Properties predicted by machine learning for possibly hypothetical materials (not first-principles results)

Q: What does ML-HSE06+SOC give for ZnTe0.5625Se0.4375/Ga0.5Al0.5Sb, (001) orientation, at the in-plane lattice constant of GaAs (remark: this method failed a lab check)?
A: The band offset CBM(Al0.5Ga0.5Sb) − CBM(ZnSe0.4375Te0.5625) is -0.3 eV.